According to ML-r2SCAN, Sc2ThRu6 (space group C2/m) has a largest atomic moment of 0.345 μB. At the ML-r2SCAN level, TaMn6AlTe2Rh2 (space group Amm2) shows a largest atomic moment of 4.0 μB. At the ML-r2SCAN+U+rVV10 level, CuHfSiO5 (space group P21/m) shows a largest atomic moment of 0.70 μB. At the ML-r2SCAN+rVV10 level, trigonal Ba<sub>6</sub>NiGe<sub>5</sub>Se<sub>4</sub>S<sub>18</sub> (space group P-3m1) shows a largest atomic moment of 1.40 μB. According to ML-r2SCAN+U, orthorhombic Li<sub>2</sub>CuCoO<sub>4</sub> (space group Imma) has a largest atomic moment of 1.11 μB. At the ML-r2SCAN+U+rVV10 level, Cu3NiGe2MoO9 (space group R3) shows a largest atomic moment of 1.75 μB. At the ML-r2SCAN+U+rVV10 level, orthorhombic MnScCl<sub>4</sub> (space group Cmcm) shows a largest atomic moment of 4.5 μB. According to ML-r2SCAN, tetragonal Mg<sub>3</sub>Fe<sub>2</sub>Ti<sub>5</sub>N<sub>10</sub> (space group I4mm) has a largest atomic moment of 3.05 μB. At the ML-r2SCAN level, orthorhombic TaVGe<sub>2</sub> (space group Pbam) shows a largest atomic moment of 0.85 μB. At the ML-r2SCAN level, hexagonal Mn<sub>2</sub>Pd<sub>12</sub>P<sub>7</sub> (space group P-6) shows a largest atomic moment of 4.2 μB. According to ML-r2SCAN+rVV10, ReSe16Sn15 (space group R3m, no. 160) has a largest atomic moment of 1.98 μB. According to ML-r2SCAN+rVV10, Ni4Bi4P4O19 (space group Pbcn) has a largest atomic moment of 1.64 μB.